Neural-network predictions.

[ML-r²SCAN+rVV10 with HSE06 band edges] film of YPtSb(110) on Cu2ZnSnS4(100): hole barrier from YPtSb into Cu2ZnSnS4 = 0.94 eV
[ML-r²SCAN+rVV10 with HSE06 band edges] Fm-3m SnTe(110) on P-3c1 Mg4Ta2O9(0001): hole barrier from SnTe into Mg4Ta2O9 = 3.08 eV
[ML-r²SCAN+rVV10 with HSE06 band edges] film of CsF(100) on trigonal SiO2(01-11): hole barrier from CsF into SiO2 = 1.82 eV
[ML-r²SCAN+rVV10 with HSE06 band edges] film of CrGeTe3(0001) on Si(110), coincidence cell 2: hole barrier from CrGeTe3 into Si = 0.16 eV
[ML-r²SCAN+rVV10 with HSE06 band edges] film of ZnO(11-20) on MgTe2O5(010): hole barrier from ZnO into MgTe2O5 = -0.94 eV
[ML-r²SCAN+rVV10 with HSE06 band edges] film of SrHBr(001) on hexagonal MoS2(0001): hole barrier from SrHBr into MoS2 = -1.26 eV
[ML-r²SCAN+rVV10 with HSE06 band edges] P42/mnm SnO2(101) on P63/m Si3N4(10-10): hole barrier from SnO2 into Si3N4 = -1.42 eV
[ML-r²SCAN+rVV10 with HSE06 band edges] Pnma ScAlO3(001) on I4/mmm Ca2ZnN2(001): hole barrier from ScAlO3 into Ca2ZnN2 = -3.34 eV